compound  method  remark  total dielectric constant (electronic + ionic)
amorphous hafnium indium zinc oxide (Hf$_{0.44}$In$_{0.4}$Zn$_{0.16}$O$_{1.64}$)  ML-r2SCAN  a learned potential made the glass  17.6
amorphous indium zinc tungsten oxide (In$_{0.68}$Zn$_{0.28}$W$_{0.04}$O$_{1.42}$)  ML-r2SCAN  a learned potential made the glass  16.3
amorphous tantalum barium oxide (Ta$_{0.68}$Ba$_{0.32}$O$_{2.02}$)  ML-r2SCAN  a learned potential made the glass  15.5
a-Zr$_{27.3}$Si$_{10.6}$O$_{34.8}$N$_{27.3}$  ML-r2SCAN  a learned potential made the glass  22.0
amorphous hafnium niobium oxide (Hf$_{0.51}$Nb$_{0.49}$O$_{2.245}$)  ML-r2SCAN  a learned potential made the glass  20.2
amorphous tantalum lanthanum silicon oxide (Ta$_{0.6}$La$_{0.28}$Si$_{0.12}$O$_{2.16}$)  ML-r2SCAN  a learned potential made the glass  17.7
amorphous zirconium magnesium titanium oxide (Zr$_{0.59}$Mg$_{0.25}$Ti$_{0.16}$O$_{1.75}$)  ML-r2SCAN  a learned potential made the glass  21.6
amorphous boron aluminum sodium oxide (B$_{0.45}$Al$_{0.43}$Na$_{0.12}$O$_{1.38}$)  ML-r2SCAN  a learned potential made the glass  5.71
amorphous Hf54Ba23Ni23 oxide  ML-r2SCAN  a learned potential made the glass  16.0
amorphous silicon calcium aluminum oxide (Si$_{0.45}$Ca$_{0.35}$Al$_{0.2}$O$_{1.55}$)  ML-r2SCAN  a learned potential made the glass  7.9
amorphous hafnium gallium tin oxide (Hf$_{0.64}$Ga$_{0.31}$Sn$_{0.05}$O$_{1.845}$)  ML-r2SCAN  a learned potential made the glass  16.5
a-Ga-Si-O (cation ratio Ga:Si = 95:5)  ML-r2SCAN  a learned potential made the glass  10.7
amorphous Hf95Co5 oxide  ML-r2SCAN  a learned potential made the glass  19.3
a-Te-Ge-Sn-Sb (23 at.% Ge, 13 at.% Sn and 7 at.% Sb, balance Te)  ML-r2SCAN  a learned potential made the glass  39.4
amorphous yttrium zinc lanthanum oxide (Y$_{0.7}$Zn$_{0.15}$La$_{0.15}$O$_{1.425}$)  ML-r2SCAN  a learned potential made the glass  19.3
a-Se-As-In (17 at.% As and 6 at.% In, balance Se)  ML-r2SCAN  a learned potential made the glass  11.5
amorphous germanium aluminum zirconium oxide (Ge$_{0.57}$Al$_{0.35}$Zr$_{0.08}$O$_{1.825}$)  ML-r2SCAN  a learned potential made the glass  8.5
amorphous calcium silicon germanium oxide (Ca$_{0.48}$Si$_{0.39}$Ge$_{0.13}$O$_{1.52}$)  ML-r2SCAN  a learned potential made the glass  9.0
amorphous aluminum lanthanum hafnium zirconium oxide (Al$_{0.41}$La$_{0.31}$Hf$_{0.24}$Zr$_{0.04}$O$_{1.64}$)  ML-r2SCAN  a learned potential made the glass  17.1
amorphous Te58P22Ti20 oxide  ML-r2SCAN  a learned potential made the glass  19.1
amorphous Si84W16 oxide  ML-r2SCAN  a learned potential made the glass  4.55
amorphous Ti49Si35La16 oxide  ML-r2SCAN  a learned potential made the glass  15.6
amorphous Si67B33 at 2.631 g/cm³  ML-r2SCAN  a learned potential made the glass  21.8
amorphous Al84Ni16 oxide  ML-r2SCAN  a learned potential made the glass  9.1